Machine-learning estimates, not calculations

## KI(100) with an YGe₃(010) overlayer
surrogate r2SCAN+rVV10 results
remark: this method failed a lab check: work of separation
work of separation: 0.38 J/m²

## CaAg(010) with a NiB(111) overlayer
surrogate r2SCAN+rVV10 results
work of separation: 2.1 J/m²

## Pmmn TaNi3(100) on Pmmn RuB2(110)
surrogate r2SCAN+rVV10 results
work of separation: 4.66 J/m²

## FeSi(100) with a RuAl(110) overlayer
surrogate r2SCAN+rVV10 results
remark: this method failed a lab check: work of separation
work of separation: 4.54 J/m²

## Pm-3m LaPd3(110) on Pn-3m Cu2O(110)
surrogate r2SCAN+rVV10 results
remark: this method failed a lab check: work of separation
work of separation: 2.89 J/m²

## Pb(100) with a Pd₁₆S₇(110) overlayer
surrogate r2SCAN+rVV10 results
work of separation: 2.05 J/m²

## VB(010) with an YSe(100) overlayer
surrogate r2SCAN+rVV10 results
work of separation: 1.88 J/m²

## Rb₂HgO₂(001) with a TiAl₃(001) overlayer
surrogate r2SCAN+rVV10 results
remark: this method failed a lab check: work of separation
work of separation: 0.46 J/m²

## BiCuS₂(001) with a CrO₂(110) overlayer
surrogate r2SCAN+rVV10 results
remark: this method failed a lab check: work of separation
work of separation: 1.03 J/m²

## TaB(010) with a Hf(101̄0) overlayer
surrogate r2SCAN+rVV10 results
work of separation: 5.28 J/m²

## InSe(0001) (P6̄m2) with a ZrGe(001) overlayer
surrogate r2SCAN+rVV10 results
remark: this method failed a lab check: work of separation
work of separation: 0.7 J/m²

## Tl(0001)/C(110) (diamond type) stack
surrogate r2SCAN+rVV10 results
remark: this method failed its lab check
work of separation: 1.58 J/m²

## Co₂Si(100) with an YbHg(110) overlayer
surrogate r2SCAN+rVV10 results
work of separation: 3 J/m²

## CaGe₂O₅(010) with a Sr₃P₂O₈(0001) overlayer
surrogate r2SCAN+rVV10 results
work of separation: 0.52 J/m²

## rhombohedral CuAlO₂(011̄2) with an Y₂BiO₂(103) overlayer
surrogate r2SCAN+rVV10 results
remark: this method failed a lab check: work of separation
work of separation: 1.02 J/m²

## Ce(001)/zabuyelite-type Li₂CO₃(001) stack
surrogate r2SCAN+rVV10 results
remark: this method failed a lab check: a work of adhesion's change between two substrates
work of separation: 0.47 J/m²

## Pd(100) with a LuIr₂(111) overlayer
surrogate r2SCAN+rVV10 results
work of separation: 4.49 J/m²

## InBO₃(101̄4) with a Ni₂Si(001) overlayer
surrogate r2SCAN+rVV10 results
remark: this method failed a lab check: work of separation
work of separation: 1.61 J/m²

## MnIr(101) with a tetragonal YSi₂(103) overlayer
surrogate r2SCAN+rVV10 results
work of separation: 3.1 J/m²

## rhombohedral GeTe(112̄0) with a Bi₂Te₂S(0001) overlayer
surrogate r2SCAN+rVV10 results
work of separation: 0.31 J/m²

## cubic BN(110) with a LaPt₂(110) overlayer
surrogate r2SCAN+rVV10 results
remark: this method failed a lab check: work of separation
work of separation: 1.59 J/m²

## TaN(101̄1) (P6̄2m) with a ZrIr₃(110) overlayer
surrogate r2SCAN+rVV10 results
work of separation: 4.13 J/m²

## Re(0001)/C40-type TaSi₂(112̄1) stack
surrogate r2SCAN+rVV10 results
remark: this method has passed no lab check, and failed one on pairs that react
work of separation: 4.8 J/m²

## NaYS₂(0001) with a Ca(111) overlayer
surrogate r2SCAN+rVV10 results
remark: this method failed a lab check: work of separation
work of separation: 0.6 J/m²

## CuInS₂(101) with a Rh(111) overlayer
surrogate r2SCAN+rVV10 results
remark: this method failed a lab check: work of separation
work of separation: 2.2 J/m²

## TiAl(110) with a Co₂B(101) overlayer
surrogate r2SCAN+rVV10 results
work of separation: 4.46 J/m²

## AgAlSe₂(101) with a MnSb(101̄0) overlayer
surrogate r2SCAN+rVV10 results
remark: this method failed a lab check: work of separation
work of separation: 0.71 J/m²

## Ti₉Se₂(010) with a Mo₃B₂(100) overlayer
surrogate r2SCAN+rVV10 results
work of separation: 3.77 J/m²

## Bi₂SiO₅(100) with an AgCl(100) overlayer
surrogate r2SCAN+rVV10 results
work of separation: 0.71 J/m²

## Zr₅Si₃(0001) with a Co₂B(101) overlayer
surrogate r2SCAN+rVV10 results
work of separation: 4.13 J/m²

## Fd-3m MgCu2(111) on P3121 GeO2(01-11)
surrogate r2SCAN+rVV10 results
remark: this method failed a lab check: work of separation
work of separation: 3.09 J/m²

## NbAs₂(201̄) with a PtAl(100) overlayer
surrogate r2SCAN+rVV10 results
work of separation: 2.05 J/m²